Compound; Method; n-type Schottky barrier height [eV]
Tl(0001) coating on Mg-terminated KMgF3(001); ML-r2SCAN+rVV10 with HSE06 band edges; 4.08
Ti(0001) coating on SrO(001); ML-r2SCAN+rVV10 with HSE06 band edges; 0.54